Task: estimate the ML-r2SCAN result for NbPRh (space group Pnma, orthorhombic).
Answer: spectral width of the indefinite-permittivity range 0.000 eV

Task: estimate the ML-r2SCAN result for Ge3NbZn3 (space group R-3m, rhombohedral).
Answer: spectral width of the indefinite-permittivity range 0.000 eV

Task: estimate the ML-r2SCAN result for La3Mg4Y (space group P4/mmm, tetragonal).
Answer: spectral width of the indefinite-permittivity range 0.000 eV

Q: What does ML-r2SCAN give for Ag6AlSn (space group P4/mmm)?
A: The spectral width of the indefinite-permittivity range is 0.000 eV.

Q: What does ML-r2SCAN give for Hf3MnSe8Zr3 (space group R-3m, rhombohedral)?
A: The spectral width of the indefinite-permittivity range is 0.000 eV.

Task: estimate the ML-r2SCAN result for Bi2KO6Ti (space group R3, rhombohedral).
Answer: spectral width of the indefinite-permittivity range 0.245 eV

Q: What does ML-r2SCAN give for Sc4V7Ga6Ni5 (space group R-3m)?
A: The spectral width of the indefinite-permittivity range is 0.000 eV.

Q: What does ML-r2SCAN give for CoCu2Pt6 (space group P-31m, trigonal)?
A: The spectral width of the indefinite-permittivity range is 0.000 eV.

Task: estimate the ML-r2SCAN result for Al15Sb5Sc3Sr15 (space group Cmmm, orthorhombic).
Answer: spectral width of the indefinite-permittivity range 0.001 eV

Q: What does ML-r2SCAN give for Al19FeMgZn16 (space group R3m, rhombohedral)?
A: The spectral width of the indefinite-permittivity range is 0.000 eV.

Q: What does ML-r2SCAN give for GaRh2Ti (space group P4/mmm, tetragonal)?
A: The spectral width of the indefinite-permittivity range is 0.007 eV.

Q: What does ML-r2SCAN give for Fe10Ge6N3Se3Ti9 (space group P-6m2, hexagonal)?
A: The spectral width of the indefinite-permittivity range is 0.000 eV.